ML-r2SCAN+rVV10 gives amorphous In36Ga35W29 oxide (remark: a learned potential made the glass) a density of 6.16 g/cm³.
ML-DFT (r2SCAN) gives amorphous Fe78P8Co7Nb7 (remark: a learned potential made the glass) a density of 7.63 g/cm³.
ML-r2SCAN+rVV10 predicts that amorphous Si0.5Al0.41B0.09O1.026N0.483 (remark: a learned potential made the glass) has a density of 2.78 g/cm³.
ML-r2SCAN+rVV10 gives amorphous 67HfO2–29.9ZrO2–3.1Al2O3 (mol%) (remark: a learned potential made the glass) a density of 8.05 g/cm³.
ML-r2SCAN+rVV10 gives amorphous 33.3In2O3–44ZnO–14.7SiO2–8SnO2 (mol%) (remark: a learned potential made the glass) a density of 6.03 g/cm³.
ML-DFT (r2SCAN) gives Si35Ca38Mg27 glass (remark: a learned potential made the glass) a density of 2.10 g/cm³.
ML-r2SCAN+rVV10 gives amorphous Al72Hf20Ni8 oxide (remark: a learned potential made the glass) a density of 4.99 g/cm³.
ML-r2SCAN+rVV10 predicts that amorphous Al0.48Si0.35Hf0.17O0.704N0.704 (remark: a learned potential made the glass) has a density of 4.46 g/cm³.
ML-r2SCAN+rVV10 gives amorphous 84TiO2–16SiO2 (mol%) (remark: a learned potential made the glass) a density of 3.60 g/cm³.
ML-r2SCAN+rVV10 predicts that amorphous Sb38S47Te15 (remark: a learned potential made the glass) has a density of 4.55 g/cm³.
ML-r2SCAN+rVV10 predicts that amorphous 76Ta2O5–16Y2O3–8Al2O3 (mol%) (remark: a learned potential made the glass) has a density of 7.12 g/cm³.
ML-r2SCAN+rVV10 predicts that amorphous 63.9B2O3–36.1TiO2 (mol%) (remark: a learned potential made the glass) has a density of 2.34 g/cm³.